Properties predicted by machine learning for possibly hypothetical materials (not simulated directly).

an ML model of the study of a defect (r²SCAN+rVV10, against HSE06's band edges) gives H_i in triclinic Re2Se3S (P-1, No. 2) (remark: further charges may be stable) a defect's formation energy in mid-gap, under the growth that favours it of 1.48 eV.
ML-r²SCAN with HSE06 band edges predicts that Mg_Sc in rhombohedral BiSc(BO3)2 (R-3, No. 148) (optimal growth conditions for forming the defect) (remark: further charges may be stable) has a formation energy with Fermi level in mid gap of -0.72 eV.
ML-r²SCAN with HSE06 band edges gives Sc_Zn in rhombohedral ZnAlPSe (R3m, No. 160) (optimal growth conditions for forming the defect) (remark: further charges may be stable) a formation energy with Fermi level in mid gap of 1.49 eV.
ML-r²SCAN with HSE06 band edges gives Sb_Hf in orthorhombic LaHfSbO5 (Pca21, No. 29) (optimal growth conditions for forming the defect) (remark: further charges may be stable) a formation energy with Fermi level in mid gap of 0.66 eV.
ML-r²SCAN+rVV10 with HSE06 band edges predicts that N_Se in monoclinic SbSe2 (C2/m, No. 12) (optimal growth conditions for forming the defect) (remark: further charges may be stable) has a formation energy with Fermi level in mid gap of 2.91 eV.
ML-r²SCAN+rVV10 with HSE06 band edges predicts that V_S in cubic Zn4Po3S (P-43m, No. 215) (optimal growth conditions for forming the defect) (remark: further charges may be stable) has a formation energy with Fermi level in mid gap of 1.44 eV.
ML-r²SCAN+rVV10 with HSE06 band edges gives I_Te in hexagonal MgTe (P63mc, No. 186) (optimal growth conditions for forming the defect) (remark: further charges may be stable) a formation energy with Fermi level in mid gap of 0.08 eV.
an ML model of the study of a defect (r²SCAN, against HSE06's band edges) predicts that Ge_As in monoclinic ZrAs2O5 (C2/c, No. 15) (remark: further charges may be stable) has a defect's formation energy in mid-gap, under the growth that favours it of 1.38 eV.
ML-r²SCAN+rVV10 with HSE06 band edges predicts that Cd_Li in trigonal NaLi3Sr2S4 (P3m1, No. 156) (optimal growth conditions for forming the defect) (remark: further charges may be stable) has a formation energy with Fermi level in mid gap of 0.10 eV.
an ML model of the study of a defect (r²SCAN, against HSE06's band edges) predicts that Hf_Si in monoclinic GaSi3N5 (P21, No. 4) (remark: further charges may be stable) has a defect's formation energy in mid-gap, under the growth that favours it of 2.16 eV.
ML-r²SCAN+rVV10 with HSE06 band edges gives V_Au in triclinic AuIn24As7Se48 (P1, No. 1) (optimal growth conditions for forming the defect) (remark: further charges may be stable) a formation energy with Fermi level in mid gap of 0.42 eV.
an ML model of the study of a defect (r²SCAN, against HSE06's band edges) predicts that La_Ca in rankinite (Ca3Si2O7) (remark: further charges may be stable) has a defect's formation energy in mid-gap, under the growth that favours it of -0.88 eV.
an ML model of the study of a defect (r²SCAN, against HSE06's band edges) gives Co_i in orthorhombic BeAl2SiN4 (Pmn21, No. 31) (remark: further charges may be stable) a defect's formation energy in mid-gap, under the growth that favours it of 5.45 eV.
ML-r²SCAN+rVV10 with HSE06 band edges predicts that Te_Hg in orthorhombic CaHgTe2 (Pmn21, No. 31) (optimal growth conditions for forming the defect) (remark: further charges may be stable) has a formation energy with Fermi level in mid gap of 1.16 eV.
ML-r²SCAN with HSE06 band edges gives As_Ge in monoclinic Fe2GeO5 (Cc, No. 9) (optimal growth conditions for forming the defect) (remark: further charges may be stable) a formation energy with Fermi level in mid gap of -0.11 eV.
ML-r²SCAN with HSE06 band edges gives Sb_S in monoclinic Na2Sc2TeS6 (C2/m, No. 12) (optimal growth conditions for forming the defect) (remark: further charges may be stable) a formation energy with Fermi level in mid gap of 2.64 eV.
ML-r²SCAN with HSE06 band edges gives W_Nb in rhombohedral LiNbO3 (R3c, No. 161) (optimal growth conditions for forming the defect) (remark: further charges may be stable) a formation energy with Fermi level in mid gap of -1.60 eV.
ML-r²SCAN with HSE06 band edges gives Sr_F in orthorhombic Sr2BN2F (Pnma, No. 62) (optimal growth conditions for forming the defect) (remark: further charges may be stable) a formation energy with Fermi level in mid gap of 1.92 eV.
ML-r²SCAN+rVV10 with HSE06 band edges predicts that Li on Sn's site in CsLiSnS2 (C2/m) (in the growth that favours it most) (remark: further charges may be stable) has a formation energy with Fermi level in mid gap of 0.50 eV.
ML-r²SCAN with HSE06 band edges predicts that V_Nb in orthorhombic Nb2Pd3O8 (Pbam, No. 55) (optimal growth conditions for forming the defect) (remark: further charges may be stable) has a formation energy with Fermi level in mid gap of 4.14 eV.
ML-r²SCAN with HSE06 band edges gives Ga_Ge in spinel Mg2GeO4 (optimal growth conditions for forming the defect) (remark: further charges may be stable) a formation energy with Fermi level in mid gap of 0.80 eV.
an ML model of the study of a defect (r²SCAN+rVV10, against HSE06's band edges) predicts that H_i in triclinic PbLaSn2GeP3S12 (P1, No. 1) (remark: further charges may be stable) has a defect's formation energy in mid-gap, under the growth that favours it of 1.17 eV.
ML-r²SCAN with HSE06 band edges gives V_Li in tetragonal KLiMgS2 (I-4m2, No. 119) (optimal growth conditions for forming the defect) (remark: further charges may be stable) a formation energy with Fermi level in mid gap of 0.16 eV.
ML-r²SCAN+rVV10 with HSE06 band edges predicts that In on Mg's site in MgCdSe2 (P-4m2) (in the growth that favours it most) (remark: further charges may be stable) has a formation energy with Fermi level in mid gap of -0.35 eV.
an ML model of the study of a defect (r²SCAN+rVV10, against HSE06's band edges) gives Li_Mg in triclinic MgC20N2F28 (P-1, No. 2) (remark: further charges may be stable) a defect's formation energy in mid-gap, under the growth that favours it of -0.97 eV.
ML-r²SCAN with HSE06 band edges gives Na_i in rhombohedral NaInS2 (R-3m, No. 166) (optimal growth conditions for forming the defect) (remark: further charges may be stable) a formation energy with Fermi level in mid gap of 0.72 eV.
ML-r²SCAN with HSE06 band edges predicts that Fe_Al in hexagonal tungsten bronze-type AlF3 (optimal growth conditions for forming the defect) (remark: further charges may be stable) has a formation energy with Fermi level in mid gap of 0.31 eV.
ML-r²SCAN with HSE06 band edges predicts that V_Te in monoclinic Cu2HgSiTe2S2 (C2, No. 5) (optimal growth conditions for forming the defect) (remark: further charges may be stable) has a formation energy with Fermi level in mid gap of 1.24 eV.
ML-r²SCAN+rVV10 with HSE06 band edges predicts that Te_i in monoclinic KNa6CuHgTe5 (P21/c, No. 14) (optimal growth conditions for forming the defect) (remark: further charges may be stable) has a formation energy with Fermi level in mid gap of 1.27 eV.
an ML model of the study of a defect (r²SCAN, against HSE06's band edges) predicts that Br_i in tetragonal Cu2BeGeS4 (I-4, No. 82) (remark: further charges may be stable) has a defect's formation energy in mid-gap, under the growth that favours it of 4.53 eV.
ML-r²SCAN with HSE06 band edges predicts that Br_O in tetragonal Ti3SnO8 (P42/mmc, No. 131) (optimal growth conditions for forming the defect) (remark: further charges may be stable) has a formation energy with Fermi level in mid gap of 1.51 eV.
ML-r²SCAN with HSE06 band edges gives N_S in orthorhombic CaInScSe2S (Cmcm, No. 63) (optimal growth conditions for forming the defect) (remark: further charges may be stable) a formation energy with Fermi level in mid gap of 1.40 eV.